Surrogate-model predictions

When a single Al atom replacing Ga paired with Fe occupying one Ga site at nearest-neighbour distance in β-Ga2O3 is calculated with ML-predicted HSE06, the defect-pair binding energy for Al_Ga(0) + Fe_Ga(-1) → Al_Ga–Fe_Ga(-1) is 0.01 eV. We ran surrogate HSE06 on In_C–V_C pair [+1] in 4H-SiC and found that its energy barrier for diffusion (excluding formation) is 6.62 eV. We ran ML-estimated r2SCAN on interstitial Ge in charge state -2 in MgO (Fm-3m) (rock-salt) and found that its migration barrier is 1.11 eV. We ran ML-estimated HSE06 on the Mo_Ga-C_i complex in wurtzite GaN and found that its energy lowering upon pairing, Mo_Ga(+1) + C_i(+1) → Mo_Ga–C_i(+2) is 0.54 eV. When the first-neighbour pair formed by an interstitial Na atom and Ge occupying one In site in bixbyite In2O3 is calculated with ML-estimated HSE06, the stabilization energy of the pair in Ge_In(+1) + Na_i(+1) → Ge_In–Na_i(+2) is -0.17 eV. When Be on B's site next to Ga on B's site in zinc-blende BAs is calculated with surrogate HSE06, the neutral-state association energy is 0.1 eV. When the Y_Si-Co_i pair in diamond cubic Si (Fd-3m) is calculated with ML-HSE06, the equilibrium binding energy at mid-gap is 0.81 eV. When migration of the vanadium interstitial in zircon-type hafnium silicate (#141) (triply positive) is calculated with estimated HSE06, the migration barrier is 0.87 eV.